Estimates for ideal, clean interfaces

orthorhombic PdSi(011) with an orthorhombic ScGe(111) overlayer by estimated r2SCAN+rVV10 → work of separation 2.02 J/m²
cubic YH₂(110) with a tetragonal TiAl₃(001) overlayer by estimated r2SCAN+rVV10 → work of separation 1.83 J/m²
cubic CdF₂(110) with an orthorhombic MgSiN₂(010) overlayer by estimated r2SCAN+rVV10 → work of separation 1.55 J/m²
Rh(111)/W₅Si₃(101) interface by estimated r2SCAN+rVV10 (remark: this method has passed no lab check, and failed one on pairs that react) → work of separation 5.35 J/m²